Rough figures, taken from calculations and perturbed at random.

Approximate DFT-r2SCAN | F as an interstitial at the interface of In0.25Ga0.75N on GaN(0001) (2.85×10¹⁴ per cm²) | energy of segregation to the interface from within GaN | about -0.64 eV
For the energy of segregation to the interface from within In0.5Al0.5As for substitutional Ge on the Al, Ga or In site at the In0.5Al0.5As/In0.5Ga0.5As(001) heterointerface (at a coverage of 1.44 × 10¹⁴ atoms cm⁻²), the approximate DFT-r2SCAN value is about -0.09 eV.
Estimated formation energy of a vacancy for vacancy-assisted diffusion of substitutional Ru on Au sites in gold (Fm-3m, fcc) (approximate DFT-r2SCAN): 0.5 eV.
Evaluating the dopant energy on the As sublattice deep inside GaAs, relative to the primary interface site for N in place of As or P at the interface of In0.5Ga0.5P on GaAs(001) (1.56×10¹⁴ per cm²) with approximate DFT-HSE06 gives about 0.2 eV.
The energy of segregation to the interface from within In0.25Ga0.75As that approximate DFT-r2SCAN assigns to Fe in place of Ga or In at the interface of In0.25Ga0.75As on GaAs(001) (1.56×10¹⁴ per cm²) is 0.0 eV.
As for a largely disordered LaMo electrode on amorphous Al2O3, with 7 O/nm² at the interface (remark: a learned potential made the glass), the rigid work of separation with approximate DFT-r2SCAN comes out at about 2.70 J/m2.
Approximate DFT-HSE06 predicts the highest TS energy among impurity hops for Be migration by the vacancy mechanism in BAs (F-43m, zinc-blende, on B's site, paired with a vacancy of B, charge -4) (remark: The guest and the vacancy have formal charges of one sign, so they may repel, and be kept together only by the definition; In r2SCAN a form with the empty site further from the guest, or the host further rearranged, lies up to 0.3 eV below the lowest compact form; The r2SCAN search in 216 sites also met a path whose top is at only about 3.1 eV) to be 1.06 eV.
For a bilayer with CF on top of MoTe2 (remark: this method failed a lab check: barrier for holes), the VBO (MoTe2 relative to CF) expected from approximate r²SCAN+rVV10 with HSE06 band edges is 3.9 eV.
The trap level E_t − E_v (-1/-2) obtained with approximate DFT-r2SCAN for Si at the Hf position in polar orthorhombic hafnia (Pca2_1) is about 4.5 eV.
As for Sb in place of Ge or Si at the interface of Si0.5Ge0.5 on Si(110) (0.6×10¹⁴ per cm²) (remark: the alloy is an ordered stand-in), the energy of segregation to the interface from within Si0.5Ge0.5 with approximate DFT-r2SCAN comes out at about 0.07 eV.
